{"formula": "C11H15ClN4O", "sg": "P-1", "xc": "ML-r2SCAN", "isotopically pure average lattice thermal conductivity at 300 K (r2SCAN, BTE) [W/(m K)]": 1.41}
{"formula": "K2CaThS4", "sg": "P2/m", "case": "T/K = 300", "xc": "ML-r²SCAN+rVV10", "phonon thermal conductivity of the isotopically pure crystal [W/(m K)]": 3.3}
{"formula": "KGdMgTe5", "sg": "P4/nbm", "case": "T/K = 300", "xc": "ML-r²SCAN+rVV10", "phonon thermal conductivity of the isotopically pure crystal [W/(m K)]": 1.16}
{"formula": "Sr3H5Cl", "sg": "Cmcm", "xc": "ML-r2SCAN", "isotopically pure average lattice thermal conductivity at 300 K (r2SCAN, BTE) [W/(m K)]": 3.19}
{"formula": "Y8W11O46", "sg": "P2", "case": "at 300 K", "xc": "ML-r²SCAN+U", "phonon thermal conductivity of the isotopically pure crystal [W/(m K)]": 1.58}
{"formula": "SrAl2Se4", "sg": "Cccm", "case": "T/K = 300", "xc": "ML-r2SCAN", "phonon thermal conductivity of the isotopically pure crystal [W/(m K)]": 2.73}
{"formula": "Zn2Cd2Ge2Te3Se3", "sg": "P212121", "case": "temperature: 300", "xc": "ML-r2SCAN", "isotopically pure average lattice thermal conductivity at 300 K (r2SCAN, BTE) [W/(m K)]": 2.22}
{"formula": "Cu2CdP8", "sg": "P21/c", "case": "T/K = 300", "xc": "ML-r2SCAN", "phonon thermal conductivity of the isotopically pure crystal [W/(m K)]": 0.97}
{"formula": "Ac6RhO12", "sg": "R-3", "case": "T/K = 300", "xc": "ML-r2SCAN", "phonon thermal conductivity of the isotopically pure crystal [W/(m K)]": 3.17}
{"formula": "FrGaTe2", "sg": "I4/mcm", "xc": "ML-r²SCAN+rVV10", "isotopically pure average lattice thermal conductivity at 300 K (r2SCAN, BTE) [W/(m K)]": 1.39}
{"formula": "K3InGa2Sb4", "sg": "Cmmm", "xc": "ML-r²SCAN+rVV10", "isotopically pure average lattice thermal conductivity at 300 K (r2SCAN, BTE) [W/(m K)]": 1.03}
{"formula": "ZnGaSbTe", "sg": "P-6m2", "case": "temperature: 300", "xc": "ML-r²SCAN+rVV10", "isotopically pure average lattice thermal conductivity at 300 K (r2SCAN, BTE) [W/(m K)]": 14.5}
{"formula": "Ag2Bi4O7", "sg": "Fdd2", "case": "temperature: 300", "xc": "ML-r2SCAN", "isotopically pure average lattice thermal conductivity at 300 K (r2SCAN, BTE) [W/(m K)]": 0.78}
{"formula": "As9P11Ru10", "sg": "R-3c", "case": "at 300 K", "xc": "ML-r2SCAN", "phonon thermal conductivity of the isotopically pure crystal [W/(m K)]": 18.4}
{"formula": "YBiYb2O6", "sg": "R3", "case": "T/K = 300", "xc": "ML-r²SCAN+U", "phonon thermal conductivity of the isotopically pure crystal [W/(m K)]": 3.9}
{"formula": "K3RbGe4Sb16", "sg": "R-3m", "case": "temperature: 300", "xc": "ML-r²SCAN+rVV10", "isotopically pure average lattice thermal conductivity at 300 K (r2SCAN, BTE) [W/(m K)]": 0.64}